Estimates for ideal, clean interfaces

| Compound | Functional | Remark | Work of separation [J m-2] |
|---|---|---|---|
| NaH(100)/CaGa2As2(11-20) | ML-predicted r2SCAN+rVV10 | - | 0.5 |
| Sr2ZnN2(001)/Ba3TiS5(001) | ML-predicted r2SCAN+rVV10 | - | 0.6 |
| P63/mmc TaS2(0001) on R-3m KDyS2(0001) | ML-predicted r2SCAN+rVV10 | this method failed a lab check: work of separation | 0.4 |
| LuRh2(111)/ScGe2(010) | ML-predicted r2SCAN+rVV10 | - | 3.8 |